Estimates for ideal, clean interfaces

1. AgMg(110)/LaGaO₃(010) interface: estimated r²SCAN+rVV10 (remark: this method failed a lab check: a work of adhesion's change between two substrates) work of separation 2.43 J/m²